Estimates, from a fitted model

Columns: ML-estimated C33 [gigapascals]; ML-estimated highest zone-centre phonon frequency [cm⁻¹]
P3221 AsNO4 37.2 1378
ordered Si0.75Sn0.25 120 479
ScSi2Pt2 267 456
Mg0.029Zr0.0015Hf0.0276Al0.942N 343 808
CS0.3O0.7 8.5 2246
Mo5SnB2 369 558
P-31m SnSiTe3 35.9 478
P6222 NiOs2 583 245
CeRu2Sn2 164 246
Si2F 78 552
Lu0.2Sc0.8 98 217
NBr 26.7 989
R3m Li3SmSe3 77 330
Ca2CoRuO5 212 683
CsYF4 81 441
MgPdCl6 46.4 394
NiCS3 64 1184
CrP0.1Si1.9 380 488
Mg0.035Zr0.035Ga0.186Al0.744N 337 808
K3Cr2Br9 31.4 273
TiZn2Pb 140 221
ZnH2 49.0 1785
HoPS4 89 579
Co3B2 372 701
CoGaWO6 377 878
Al2Tl3SbSe6 45.8 397
R-3c CrCO3 166 1451
SnB2 239 890
Mo5Al3 356 417
GaPSe4 40.1 440
RbNiI3 35.4 209
LaSi2I2 31.6 447